Estimated by a model fitted to DFT

Compound & Space group & System & Theory & Remark & Result \\
\hline
baddeleyite-type HfO$_{2}$ & - & defect pair of F substituting for O and Ag substituting for Hf & surrogate HSE06 & - & E$_{b}$ (positive means attraction) for E$_{F}$ at midgap 1.38 eV \\
4H-SiC & #186 & defect pair of Ge substituting for C and Bi substituting for C & ML-predicted HSE06 & shallow levels aren't counted & charge-state transition level (+/-) referenced to the VBM 2.59 eV \\
BeO & P63mc & Au migration by the interstitial mechanism, wurtzite, charge 0 & ML-predicted HSE06 & - & migration barrier 0.76 eV \\
Si & - & defect pair of an interstitial Fe atom and Ag on a lattice site & surrogate HSE06 & - & E$_{b}$ (positive means attraction) for $\mathrm{Ag_{Si}}^{0}$ + $\mathrm{Fe_{i}}^{0}$ -> ($\mathrm{Ag_{Si}}$–$\mathrm{Fe_{i}}$)$^{0}$ 1.07 eV \\
alpha-Al2O3 & R-3c & interstitial C next to interstitial O & ML-HSE06 & - & E$_{b}$ (positive means attraction) for $\mathrm{C_{i}}^{2+}$ + $\mathrm{O_{i}}^{0}$ -> ($\mathrm{C_{i}}$–$\mathrm{O_{i}}$)$^{2+}$ 1.99 eV \\
hexagonal La2O3 & P-3m1 & C on La's site next to Y on La's site & ML-predicted HSE06 & - & E$_{b}$ (positive means attraction) for $\mathrm{C_{La}}^{2+}$ + $\mathrm{Y_{La}}^{0}$ -> ($\mathrm{C_{La}}$–$\mathrm{Y_{La}}$)$^{2+}$ 0.39 eV \\
monoclinic Ga$_{2}$O$_{3}$ & - & defect pair of Mo substituting for Ga and Mg substituting for Ga & estimated HSE06 & - & E$_{b}$ (positive means attraction) for E$_{F}$ at midgap 0.84 eV \\
cubic C & #227 & $\mathrm{Br_{i}}$ diffusion, diamond-cubic, q = 0 & ML-predicted r2SCAN & - & migration barrier 4.98 eV \\